Learned estimates of DFT results for known or invented materials (not calculations):

Crystal; Space group; Theory; Predicted VBM–CBM gap [eV]
Sc2SnSe5; P3, No. 143; ML-HSE; 1.01
SrZnSnSe4; Ama2, No. 40; ML-HSE; 2.56
Ce9U6Au2I3Br35; P2_1/c, No. 14; ML-HSE; 1.53
CaZn3S4; I-42m, No. 121; ML-HSE; 3.27
Na6PbW2O10; C2/m; ML-HSE; 4.01
TlSr4O5; I4/m, No. 87; ML-HSE; 0.06
Ba2LaTi2O7; I4/mmm, No. 139; ML-HSE; 0.00
C8H14N4O6P2; P-1, No. 2; ML-DD-RSH-CAM with spin-orbit coupling; 6.49